{"formula": "InGaAs (In fraction 0.4375)–In0.25Al0.3125Ga0.4375As heterointerface, pseudomorphic on In0.25Ga0.75Sb(001)", "xc": "ML-HSE06 + spin-orbit coupling", "remark": "this method failed a lab check", "VBO (first layer − the second layer) [eV]": 0.1}
{"formula": "MgGa2SiN4", "sg": "I-42m, no. 121", "case": "Ir-for-Si substitution, in the growth that favours it most", "xc": "ML-r2SCAN with HSE06 band edges", "remark": "further charges may be stable", "defect formation energy at mid-gap [eV]": 5.6}
{"formula": "copper (Cu)", "case": "dilute-limit Ti incorporation", "xc": "ML-r2SCAN", "solution energy relative to the elemental solute [eV]": 0.3}
{"formula": "Gd2NdAl3Si2O10N2", "sg": "I41/a", "xc": "ML-r2SCAN", "bulk modulus K [GPa]": 192}
{"formula": "V2MoO8", "sg": "Pmn21, no. 31", "xc": "ML-r2SCAN+rVV10", "estimated energy band gap [eV]": 1.4}
{"formula": "LiAuSe(100) surface", "sg": "Fddd, no. 70", "case": "from the bulk band edges", "xc": "ML-HSE06", "ionization energy [eV]": 5.6}
{"formula": "C16H9NO2S", "sg": "P-1", "xc": "ML-r2SCAN", "remark": "without LO-TO splitting", "maximum zone-center phonon frequency (no LO-TO splitting) [cm⁻¹]": 3113}
{"formula": "amorphous Ni71W18B11", "xc": "ML-r2SCAN", "remark": "a learned potential made the glass", "dens. [g/cm3]": 11.5}
{"formula": "Co57Mo9B27C7 glass (at.%)", "xc": "ML-r2SCAN", "remark": "a learned potential made the glass", "per-atom formation energy [eV/atom]": 0.1}
{"formula": "amorphous (SiO2)0.837(Al2O3)0.122(Ta2O5)0.041", "xc": "an ML model of a learned potential", "dens. [g/cm3]": 2.6}
{"formula": "AlGaN (Al fraction 0.125)–In0.0625Al0.25Ga0.6875N heterointerface, pseudomorphic on In0.1875Ga0.8125N(10−10)", "xc": "ML-HSE06 + spin-orbit coupling", "remark": "this method failed a lab check", "CBO (second layer − the first layer) [eV]": 0.0}
{"formula": "amorphous (ZnO)0.75(In2O3)0.149(Ga2O3)0.042(SnO2)0.06", "xc": "ML-r2SCAN+rVV10", "remark": "a learned potential made the glass", "dens. [g/cm3]": 6.0}